Estimates, from a fitted model

# ML-estimated bandgap [electronvolts]; ML-estimated volume modulus [GPa]; ML-estimated low-frequency dielectric constant
Al₀.₁Bi₀.₉₆N₀.₉₇O₀.₀₅Sr₃ [Pm3̄m] is 0.87 50 25
GdAl₂IO₄ is 4.57 90 10
Li₂ZnSiSe₄ is 3.08 43 8
CsMg₀.₄₁W₁.₅₉O₆ is 3.66 66 15
SrSW₂O₉ is 3.87 52 12
Cu2BiReO6 is 1.83 56 18
NiBr1.6I0.4 is 2.58 19 5.8
BiSeBr0.1Cl0.9O3 [Pna21] is 3.30 38 24
CsSr₂B₃O₇ is 5.63 49 7.1
TlInSiSe₄ is 2.10 24 16
Na₄InSbTeS₅ is 2.13 25 14
Ba₀.₁HfO₆Sr₀.₉Te is 4.08 100 12
Mn₀.₇₄Zn₀.₂₆SiN₂ is 3.74 190 11
Nd₂HfSe₅ is 0.84 74 26
La₂Te₂O₉ is 3.87 110 15
NaCdSb is 0.50 31 23
Nb2CuPS10 is 1.49 28 9
Ca₃Cr₃Ag₅SeS₉ is 1.35 58 17
KCeS3 is 2.24 39 11
SnTiS3 is 0.80 32 36
GaN₀.₁₇As₀.₈₃ is 1.07 80 14
Tl₄Pb₀.₇₅Sr₀.₂₅Se₃ is 0.55 32 67
Cd₂BiAsO₆ is 3.01 80 14
Rb₂Gd₂Sb₂Se₉ is 1.37 25 17